| Compound | Symmetry | Theory | Remark | Result |
|---|---|---|---|---|
| Sc₂Pd₅Zn | #121 | ML-DFT-r2SCAN | - | shear modulus 51 GPa |
| Pd₂Ga/diamond (110) Schottky contact | - | ML-r2SCAN with HSE06 band edges | this method failed a lab check | n-type barrier height 4.09 eV |